PaMg2 (space group Cmcm) / ML-r2SCAN+rVV10 / magnetic moment per atom: 0.000 Bohr magnetons per atom
Mg1 N1 Zr3 (space group Pm3̄m, no. 221) / ML-r²SCAN / colour parameter L*: 76.3
B2 H4 O6 Sr1 (space group C2/c, no. 15) / ML-r²SCAN / frequency of the uppermost LO branch as q → 0: 3778 cm-1
Ni-P-Si-La glass (26 at.% P, 14 at.% Si and 6 at.% La, balance Ni) / ML-r²SCAN (remark: a learned potential made the glass) / average CN: 9.9
Cu1 Sn8 (space group I4/mmm, no. 139) / ML-r²SCAN / quasi-static Q_LSPR (−ε1/ε2) at 633 nm: 1.53
ordered Mg₇Ge₀.₅Sn₀.₅ (space group Amm2, no. 38) / ML-r²SCAN / spectral reflectance R(λ) at 633 nm: 86.2 %
La1 O16 P4 Tl3 (space group C222, no. 21) / ML-r²SCAN / integrated intensity of the strongest infrared absorption band: 4251 km/mol
Ga2 In6 Rh1 (space group C2/m, no. 12) / ML-r²SCAN / resistivity–mean free path product (ρλ): 14.2 ×10⁻¹⁶ Ω m²